Sr2Cu5Al [I4mm] by ML-r²SCAN -> free-carrier plasma frequency 4.25 eV
amorphous S12Ge22Ga6Se60 by ML-r2SCAN+D3 (remark: a learned potential made the glass) -> form. energy -0.22 eV per atom